Estimates for ideal, clean interfaces

{"formula": "PaAs(100) [Fm-3m]/YGe3(001) [Cmcm] interface", "xc": "ML-estimated r2SCAN+rVV10", "work of separation [J/m²]": 1.56}
{"formula": "Ta3B2(110) [P4/mbm]/CaBr2(010) [Pnnm] interface", "xc": "ML-estimated r2SCAN+rVV10", "remark": "this method failed a lab check: work of separation", "work of separation [J/m²]": 0.94}
{"formula": "NbGa3(101) [I4/mmm]/BaAg5(11-21) [P6/mmm] interface", "xc": "ML-estimated r2SCAN+rVV10", "work of separation [J/m²]": 1.96}
{"formula": "Ti(10-10) [P63/mmc]/PbF2(111) [Fm-3m] interface", "xc": "ML-estimated r2SCAN+rVV10", "remark": "this method failed a lab check: work of separation", "work of separation [J/m²]": 2.56}
{"formula": "R-3m Bi3Se4(0001) on Fd-3m LuIr2(100)", "xc": "ML-estimated r2SCAN+rVV10", "work of separation [J/m²]": 2.18}
{"formula": "TiN(100) [Fm-3m]/V3B4(112) [Immm] interface", "xc": "ML-estimated r2SCAN+rVV10", "work of separation [J/m²]": 2.13}
{"formula": "C2/c BiVO4(110) on Pnma BaCO3(001)", "xc": "ML-estimated r2SCAN+rVV10", "work of separation [J/m²]": 0.76}
{"formula": "Mo2N(101) [I41/amd]/MgAg(110) [Pm-3m] interface", "xc": "ML-estimated r2SCAN+rVV10", "work of separation [J/m²]": 2.93}
{"formula": "ZnAl2S4(100) [Fd-3m]/Rb2O(110) [Fm-3m] interface", "xc": "ML-estimated r2SCAN+rVV10", "work of separation [J/m²]": 1.17}
{"formula": "Pm-3m ScPd3(110) on Pmc21 InGaN2(100) [wurtzite (11-20)]", "xc": "ML-estimated r2SCAN+rVV10", "remark": "this method failed a lab check: work of separation", "work of separation [J/m²]": 2.29}
{"formula": "CuBr(111)A [F-43m]/MnTe(10-10) [P63/mmc] interface", "xc": "ML-estimated r2SCAN+rVV10", "work of separation [J/m²]": 0.84}
{"formula": "PrHg(110) [Pm-3m]/LaMg(100) [Pm-3m] interface", "xc": "ML-estimated r2SCAN+rVV10", "work of separation [J/m²]": 1.61}